Approximate values from a learned model for possibly hypothetical materials.

When the neutral v_Zn defect in AgZnVO4 in Pnma (zinc chemical potential at its upper limit) is calculated with ML-r2SCAN, the defect formation energy is 5.2 eV.

We ran ML-r2SCAN on the neutral V_Mn defect in Sr2MnGe3 in Fmmm (manganese chemical potential at its upper limit) and found that its defect formation energy is 0.7 eV.

We ran ML-r2SCAN on the neutral V_O defect in SrSe3Ti2Ru2O12 in P1 (oxygen chemical potential at its upper limit) and found that its defect formation energy is 3.0 eV.

We ran ML-r2SCAN on a neutral Ca vacancy in BaCa2Rh2Pt7 in R-3m (Ca-rich) and found that its defect formation energy is 3.7 eV.

When the neutral V_Bi defect in Th3Bi in P4/nmm (bismuth chemical potential at its upper limit) is calculated with ML-r2SCAN, the defect formation energy is 3.1 eV.

We ran ML-r2SCAN on the neutral V_Zr defect in ZrPd3 in Pm-3m (zirconium chemical potential at its upper limit) and found that its defect formation energy is 2.6 eV.

We ran ML-r2SCAN on the neutral V_Sc defect in ScCuAu in I4mm (scandium chemical potential at its upper limit) and found that its defect formation energy is 2.9 eV.

We ran ML-r2SCAN on the neutral V_Sc defect in Sc3Ir2In3 in P-62m (scandium chemical potential at its upper limit) and found that its defect formation energy is 3.1 eV.

We ran ML-r2SCAN+rVV10 on the neutral V_Te defect in ordered CdTe0.5S0.5 in Pmmm (tellurium chemical potential at its upper limit) and found that its defect formation energy is 2.1 eV.

We ran ML-r2SCAN on the neutral V_Sc defect in Lu7ScS12 in C2/c (scandium chemical potential at its upper limit) and found that its defect formation energy is 9.1 eV.

When the neutral V_In defect in In3AsSSe2 in Cm (indium chemical potential at its upper limit) is calculated with ML-r2SCAN+rVV10, the defect formation energy is 3.1 eV.

When the neutral V_Y defect in Y2Pd5Ga in I4mm (yttrium chemical potential at its upper limit) is calculated with ML-r2SCAN, the defect formation energy is 3.5 eV.

We ran ML-r2SCAN on the neutral V_La defect in La3ErO6 in Ia-3 (lanthanum chemical potential at its upper limit) and found that its defect formation energy is 12.6 eV.

When the neutral V_Ag defect in SrAg10Zn2 in Fmmm (silver chemical potential at its upper limit) is calculated with ML-r2SCAN, the defect formation energy is 0.6 eV.

We ran ML-r2SCAN on the neutral V_Al defect in Al4Fe3CoNi3Pt7 in Cmmm (aluminum chemical potential at its upper limit) and found that its defect formation energy is 2.9 eV.

When the neutral V_O defect in Cu3NbO4 in C2/m (oxygen chemical potential at its upper limit) is calculated with ML-r2SCAN, the defect formation energy is 3.8 eV.